Surrogate-model predictions for known or invented materials:

Task: estimate the ML-r2SCAN meta-GGA result for Ca3Mg2Au2P4 (R3, no. 146).
Answer: elastic stiffness C44 37 GPa

Task: estimate the ML-r2SCAN+U result for NbV3O9 (C2, no. 5).
Answer: elastic stiffness C44 32 GPa

Task: estimate the ML-r2SCAN meta-GGA result for Li3PdH4 (Cmcm, no. 63).
Answer: elastic stiffness C44 30 GPa

Task: estimate the ML-r2SCAN meta-GGA result for MnTlVZnGe4Se (P-6m2).
Answer: elastic stiffness C44 21 GPa

Q: What does ML-r2SCAN meta-GGA give for YMg2Ga (Cmcm, no. 63)?
A: The elastic stiffness C44 is 44 GPa.

Task: estimate the ML-r2SCAN meta-GGA result for Hf3TiSiO10 (P1, no. 1).
Answer: elastic stiffness C44 72 GPa

Q: What does ML-r2SCAN meta-GGA give for RhC (P6_3/m, no. 176)?
A: The elastic stiffness C44 is 80 GPa.

Task: estimate the ML-r2SCAN meta-GGA result for Ag3SeCl (Pmma, no. 51).
Answer: elastic stiffness C44 7 GPa

Task: estimate the ML-r2SCAN meta-GGA result for Mg3Zn7C2O14 (C2/m, no. 12).
Answer: elastic stiffness C44 58 GPa

Task: estimate the ML-r2SCAN meta-GGA result for Ba3Ru2O9 (R-3c).
Answer: elastic stiffness C44 24 GPa

Task: estimate the ML-r2SCAN meta-GGA result for Ca2LaTaSe3S3 (I4/mmm, no. 139).
Answer: elastic stiffness C44 15 GPa

Task: estimate the ML-r2SCAN+U result for Ca2La8Cr5Ti5O30 (P-1, no. 2).
Answer: elastic stiffness C44 100 GPa

Task: estimate the ML-r2SCAN meta-GGA result for Cu7MoS12 (Cmcm, no. 63).
Answer: elastic stiffness C44 15 GPa

Q: What does ML-r2SCAN meta-GGA give for RhTi4Co5 (C2/c, no. 15)?
A: The elastic stiffness C44 is 90 GPa.

Task: estimate the ML-r2SCAN meta-GGA result for Nb4AuInC2 (P-6m2, no. 187).
Answer: elastic stiffness C44 97 GPa

Task: estimate the ML-r2SCAN meta-GGA result for Sr2Si4Ge3As (P3m1, no. 156).
Answer: elastic stiffness C44 35 GPa

Q: What does ML-r2SCAN meta-GGA give for Ta6MoRh (Cmmm)?
A: The elastic stiffness C44 is 84 GPa.

Q: What does ML-r2SCAN+rVV10 give for Nb3WSe2S6 (Imm2)?
A: The elastic stiffness C44 is 9 GPa.

Q: What does ML-r2SCAN meta-GGA give for Ce7Ni2S2 (Imm2, no. 44)?
A: The elastic stiffness C44 is 27 GPa.

Task: estimate the ML-r2SCAN meta-GGA result for MgTaPt6 (P4_2/mnm, no. 136).
Answer: elastic stiffness C44 128 GPa

Task: estimate the ML-r2SCAN meta-GGA result for Ca3La2GeWO8 (P1, no. 1).
Answer: elastic stiffness C44 48 GPa

Q: What does ML-r2SCAN+U give for LuWF6 (R-3)?
A: The elastic stiffness C44 is 32 GPa.

Q: What does ML-r2SCAN meta-GGA give for Hf3Ti13In3Cu3Mo2 (P3m1)?
A: The elastic stiffness C44 is 46 GPa.

Q: What does ML-r2SCAN meta-GGA give for TiTaMoMn (P4mm)?
A: The elastic stiffness C44 is 44 GPa.